Wherever a method is named below, the value is a machine-learned estimate of what it would give, not a calculation or measurement. Some random noise has been added.

The ML-r2SCAN+rVV10 number for the relaxed interfacial work of separation of Ir (001)/LaAlO3 (11-20) with 3.3e14 atoms/cm² of hydrogen between film and substrate (remark: this method failed a lab check: a work of adhesion's change between two substrates) is 1.5 J m⁻².
Checked the ML-r²SCAN relaxed work of separation for Pt (111) deposited over 2.1e14 atoms/cm² of chlorine on O-terminated PtCoO2 (0001) (remark: not checked against measurements) and got about 0.70 J m⁻².
In the ML-r²SCAN description of the NiGe (MnP type)/SiGe (100) interface with the Cr_i defect (remark: an idealized interface), the segregation energy (best interface site versus semiconductor bulk, negative values favour pile-up) is about -1.5 eV.
Density functional theory with ML-r²SCAN puts the bulk-to-interface segregation energy for WGe2 on Ge (111) with tin at a site normally held by Ge at the interface (remark: an idealized interface) at -0.3 eV.
The short answer is that the ML-HSE06 binding energy (positive if they attract) (between neutral defects) for F on O's site next to interstitial Pd in bixbyite In2O3 (Ia-3) is 0.4 eV.
For an interstitial Co atom next to an interstitial S atom (Co_i–S_i) in α-Ge, we find the ML-HSE06 pairing energy (neutral pair from neutral constituents, energy cost of separating the pair) to be 1.3 eV.
Here the relaxed work of separation (cost per unit area of detaching the film, with the impurity on the more favourable face) for the Mo (110)/CaO (110) stack with 13.9 atoms of sulfur per square nanometre between the layers (remark: not checked against measurements) is given by ML-r²SCAN as 0.7 J m⁻².
Note that the ML-r²SCAN relaxed film-substrate work of separation for an overlayer of Ru (0001) on baddeleyite-type HfO2 (-111) with 6.9 boron atoms per square nanometre at the buried interface (remark: not checked against measurements) is 1.6 J m⁻².
For a defect pair of a Cl interstitial defect and a W interstitial defect in Ge (germanium), the binding energy (neutral defects, isolated defects minus complex) at the ML-HSE06 level of theory is 0.2 eV.
For interstitial B next to interstitial Mn in alpha-SnO (P4/nmm), we find the ML-HSE06 complex binding energy (neutral pair from neutral constituents, positive if bound) to be about 0.3 eV.
Estimated relaxed adhesion energy (work per area to split the interface, minimized over which surface keeps the impurity) for a layer of Mo (110) on a substrate of LaScO3 (001) with carbon at 10.7 atoms per nm² sandwiched between them (remark: this method failed a lab check: a work of adhesion's change between two substrates) (ML-r2SCAN+rVV10): 1.2 J m⁻².
